According to ML-DFT (r2SCAN), cubic HfGaNiRh (F-43m) has a cohesive energy including spin-orbit coupling of 5.3 eV/atom.